Ta2N(11-2-1)/HfS2(0001) by ML-r2SCAN+rVV10 (remark: this method failed a lab check) => work of interfacial separation 1.67 J/m^2
RuAl2(001)/ferroelectric orthorhombic HfO2(110) by ML-r2SCAN+rVV10 (remark: this method failed a lab check) => work of interfacial separation 1.80 J/m^2